These calculated values have been blurred a little, so none is exact.

Next is a complex of an oxygen-on-nitrogen antisite and a vacancy on the nitrogen sublattice (ON–VN) in sinoite (Si₂N₂O), where approximate PBE0 puts the (1-/0) charge transition level above the VBM at about 5.8 eV.
Within the approximate DFT-r2SCAN approximation, the (3-/2-) charge transition level above the VBM for Sr on Hf's site next to Ta on Hf's site in HfZrO4 (Pc, an ordered alloy) takes the value about 4.61 eV.
For a complex of substitutional tungsten on the hafnium site and a vacancy on the hafnium sublattice (WHf–VHf) in HfZrO₄ (No. 7, chemically ordered alloy) (remark: W_Hf–v_Hf can rearrange into a lower defect; a level of W_Hf–v_Hf may be missing), the (3-/2-) charge transition level above the VBM expected from approximate DFT-r2SCAN is 2.7 eV.
In approximate DFT-HSE06, the (1-/0) charge transition level above the VBM associated with a complex of gold at a substitutional site and carbon at a substitutional site (AuSi–CSi) in diamond cubic Si (No. 227) is 0.30 eV.
For the (0/1+) charge transition level above the VBM for Si on Al's site next to Zr on Al's site in wurtzite AlN (P63mc), the approximate DFT-r2SCAN value is about 4.0 eV.
At the approximate DFT-r2SCAN level, the (1+/2+) charge transition level above the VBM for a complex of substitutional nitrogen on the oxygen site and the copper interstitial (N_O–Cuᵢ) in quartz (SiO₂) (No. 154) is -0.14 eV.
Based on approximate DFT-HSE06, the (1+/2+) charge transition level above the VBM for the copper interstitial (Cuᵢ) in monoclinic HfO₂ (No. 14) is estimated at 2.40 eV.
Result for a complex of boron at a substitutional site and zinc at a substitutional site (BSi–ZnSi) in diamond cubic Si, approximate DFT-HSE06 level, (2-/1-) charge transition level above the VBM: about 0.94 eV.
Approximate DFT-HSE06 | a complex of substitutional antimony on the tin site and substitutional zinc on the tin site (SbSn–ZnSn) in cassiterite (SnO₂) | (0/1+) charge transition level above the VBM | 0.13 eV
